Estimated by a model fitted to DFT

compound; method; W_sep [J m-2]
Cmcm BaPd(111) on Fm-3m HfN(100); ML-r2SCAN+rVV10; 1.34
monoclinic BaBiO₃(010)/hexagonal CrSi₂(101̄0) interface; ML-r2SCAN+rVV10; 3.28